# Estimates from a network trained on simulations

compound	symmetry	case	functional	remark	result
CdAg₂SiSe₃S	Cm	N_{Se}	an ML model of the study of a defect (r2SCAN+rVV10, against HSE06's band edges)	further charges may be stable	formation energy of the defect with the Fermi level at mid-gap, under growth conditions that favour it 2.71 eV
AuSr₂Sb₂	C2/m	-	ML-HSE	-	estimated electronic band gap 0.00 eV
amorphous Ta55Ga45 oxide	-	-	ML-r2SCAN+rVV10	a learned potential made the glass	formation energy per atom -2.62 eV atom⁻¹
cubic LaRh₂(111)/orthorhombic AlTaO₄(001), coincidence cell 3	-	-	ML-r2SCAN+rVV10	this method failed a lab check	ideal work of separation 1.78 J/m2
PdTe₂/1L-BiOCl junction	-	-	ML-r2SCAN+rVV10	-	unrelaxed work of separation W_sep 0.22 J/m2
TiBaGe₃O₉	P-6c2	pair of Ge_Ti and Ti_Ge antisite defects, charge: 0	ML-r²SCAN	-	energy required to interchange two atoms on nearby lattice sites 0.40 eV
amorphous SiO₂/HfO₂ with a mixed-oxide dipole layer (75% Lu, 25% Pr)	-	-	ML-r²SCAN	a learned potential made the glass; this method failed a lab check; the HfO2 is largely crystalline	V_t shift -0.337 V
I-42d SiO2(101) on I41/amd ZrSiO4(110)	-	-	ML-r2SCAN+rVV10	this method failed a lab check	ideal work of separation 2.15 J/m2